Wherever a method is named below, the value is a machine-learned estimate of what it would give, not a calculation or measurement. Some random noise has been added.

With ML-predicted r2SCAN, the interfacial dopant segregation energy for Al at an interstitial site at the interface that Si(001) forms with YGa6 (relaxed from COD 1523759) (remark: an idealized interface) is -2.08 eV.
In the ML-predicted HSE06 description of substitutional Cl on the Si site adjacent to one Co atom in an interstitial position in Si (Fd-3m) (remark: all defects neutral), the pair binding energy is about 2.1 eV.
Density functional theory with ML-predicted HSE06 puts the interstitial trapping energy (energy before capture minus energy after, neutral charge states throughout) for Si containing a single Ru interstitial attached to the Sn2V cluster at 2.65 eV.
Using ML-predicted r2SCAN, we find that the bulk-to-interface segregation energy for an interstitial Hf atom at an interface site in the Fe3Si/SiGe(110) stack (remark: an idealized interface) is -2.8 eV.
ML-predicted r2SCAN predicts the solute segregation energy (energy with the dopant at its preferred interface site less that with it in the semiconductor) for Si on a host lattice site located at the Ge(110)/Au (fcc) boundary (remark: an idealized interface) to be -0.6 eV.
Next is the nearest-neighbour configuration of Nb on the Ge sublattice and interstitial Sc in SiGe, ordered as zinc blende (the real alloy is random), where ML-predicted HSE06 puts the pair dissociation energy (energy needed to split the neutral pair into isolated neutral defects) at 1.6 eV.
This section concerns the defect in germanium made by adding an interstitial N atom to a vacancy with three Sb on neighbouring lattice sites, whose incremental binding energy (separate cluster and interstitial minus the combined complex, all neutral) in ML-predicted HSE06 is 1.81 eV.
The short answer is that the ML-predicted r2SCAN dopant segregation energy (best interface site relative to the semiconductor interior, negative if the interface is preferred) for the HfZn2/Si(001) heterointerface hosting N on a host lattice site (remark: an idealized interface) is -2.3 eV.
We consider the 1NN complex of a single Bi atom replacing O with In on the Hf sublattice in HfO2 (P21/c), for which the ML-predicted HSE06 pair stabilization energy (energy saved by combining two neutral defects into a neutral complex) is about 2.3 eV.
Based on ML-predicted HSE06, the defect-defect binding energy for zinc-blende GaP containing the Na_i defect and a single Ru interstitial as nearest neighbours (remark: all defects neutral) is estimated at 0.9 eV.
For a system consisting of interstitial C located at the Ge(001)/Pd5B2 (relaxed from COD 1525620) boundary (remark: an idealized interface), the ML-predicted r2SCAN best-site segregation energy is -2.2 eV.
In the ML-predicted HSE06 description of the Bi_Ge substitutional defect adjacent to the Ge vacancy in SiGe, ordered as zinc blende (the real alloy is random) (remark: all defects neutral), the defect-pair binding energy is 1.92 eV.
Note on the Pb/Si(001) heterointerface hosting the B_i defect (remark: an idealized interface): bulk-to-interface segregation energy with ML-predicted r2SCAN is -1.53 eV.
For the 1NN complex of substitutional Nb on the Si site with a single Ta interstitial in Si, ML-predicted HSE06 gives the binding energy (drop in energy from two distant neutral defects to one neutral pair) as 1.9 eV.
Result for the Hf interstitial added to a vacancy with one Sn on neighbouring lattice sites in Ge (Fd-3m) (remark: all defects neutral), ML-predicted HSE06 level, incremental interstitial binding energy: 2.5 eV.
The table lists the ML-predicted HSE06 binding energy (energy released when two neutral defects form a neutral pair) for a defect pair in monolayer WSe2 with the Mn adatom next to one Ni atom adsorbed on the sheet as 2.20 eV.
ML-predicted HSE06 puts the pair binding energy (energy of the isolated neutral defects minus that of the neutral pair) for Re at a site normally held by Zn paired with the vanadium-on-Zn substitution at nearest-neighbour distance in InGaZnO4 (P2/m) at 1.2 eV.
If you need the interface segregation energy for interstitial Pd sitting between the Li film and the Si(111) surface (remark: an idealized interface), ML-predicted r2SCAN gives about -1.9 eV.
